# ML estimates (not simulated directly)

| compound | space group | theory | result |
|---|---|---|---|
| BeGe2F6 | P21/c, No. 14 | ML-HSE06 hybrid DFT | high-frequency relative permittivity 2.27 |
| KCs2C6N9 | P63/m, No. 176 | ML-r2SCAN meta-GGA | high-frequency relative permittivity 2.46 |
| iron oxyfluoride | Cmcm, No. 63 | ML-HSE06 hybrid DFT | high-frequency relative permittivity 3.78 |
| Be4O7Se | P1, No. 1 | ML-HSE06 hybrid DFT | high-frequency relative permittivity 2.67 |
| Ga8In3SbP12 | P1, No. 1 | ML-r2SCAN meta-GGA | electronic dielectric permittivity εel (r2SCAN meta-GGA) 11.0 |
| Cu2ScCrO4 | P-3m1 | ML-HSE06 hybrid DFT | high-frequency relative permittivity 5.15 |
| Y4SbAu3O13 | P4/m, No. 83 | ML-r2SCAN meta-GGA | high-frequency relative permittivity 5.22 |
| Co3TbBa3Rb3H21 | Cc, No. 9 | ML-HSE06 hybrid DFT | high-frequency relative permittivity 3.57 |
| NiHfB2O6 | Pnn2, No. 34 | ML-HSE06 hybrid DFT | high-frequency relative permittivity 3.46 |
| Na3Si2As3Pt3S10 | Cmc21, No. 36 | ML-r2SCAN meta-GGA | electronic dielectric permittivity εel (r2SCAN meta-GGA) 7.02 |
| MgCa2SrTe4 | Cmcm, No. 63 | ML-HSE06 hybrid DFT | high-frequency relative permittivity 5.74 |
| Y2AlVO6 | P21/c | ML-HSE06 hybrid DFT | high-frequency relative permittivity 4.11 |
| Cd3Al5Sb5Te9 | Pmm2, No. 25 | ML-HSE06, on the structure from r2SCAN+rVV10 | optical dielectric constant ε∞ calculated with HSE06 9.2 |
| Mg8Bi2Te5 | I-4m2, No. 119 | ML-r2SCAN meta-GGA | electronic dielectric permittivity εel (r2SCAN meta-GGA) 6.61 |
| U2Ag2SiO8F2 | I41/amd, No. 141 | ML-HSE06 hybrid DFT | high-frequency relative permittivity 3.41 |
| SrBa7Sb4Te2 | Pm, No. 6 | ML-HSE06 hybrid DFT | high-frequency relative permittivity 7.45 |